ML-r2SCAN meta-GGA gives Sm2Co7P3 (space group P6/mmm) (remark: 4f moments left out) a d ln M/d ln V of 1.9.

ML-r2SCAN meta-GGA gives orthorhombic Ti4VNb5 (space group No. 65) a d ln M/d ln V of 3.4.

ML-r2SCAN meta-GGA gives Cu2ZnH6 (space group Pnnm) a d ln M/d ln V of 0.4.

ML-r2SCAN meta-GGA gives tetragonal Cr3Ag6Hg3Bi4Pd6Au4 (space group No. 139) a d ln M/d ln V of 0.3.

ML-r2SCAN meta-GGA predicts that Sr2Y2CuPtO8 (space group Pnma) has a d ln M/d ln V of 0.1.

ML-r2SCAN meta-GGA predicts that cubic HfCoPtSn (space group No. 216) has a d ln M/d ln V of 0.6.

ML-r2SCAN+U predicts that orthorhombic Sr2MoO4 (space group No. 61) has a d ln M/d ln V of 0.4.

ML-r2SCAN+U+rVV10 gives monoclinic TlV4In3Pb4Cl24 (space group No. 5) a d ln M/d ln V of 0.0.

ML-r2SCAN meta-GGA predicts that hexagonal Ba3LiRu2O9 (space group No. 194) has a d ln M/d ln V of 0.2.

ML-r2SCAN meta-GGA predicts that orthorhombic Sc3MnPd2 (space group No. 47) has a d ln M/d ln V of 0.7.

ML-r2SCAN meta-GGA predicts that hexagonal Cr2Ni3Ge2 (space group No. 193) has a d ln M/d ln V of 0.8.

ML-r2SCAN meta-GGA predicts that tetragonal Mn7Ti (space group No. 139) has a d ln M/d ln V of 0.9.